# Surrogate-model predictions (not simulated directly)

1. Ni$_3$Si(110)/BeAl$_2$O$_4$(010) interface: ML-r²SCAN+rVV10 interface dipole potential step ΔV 0.2 eV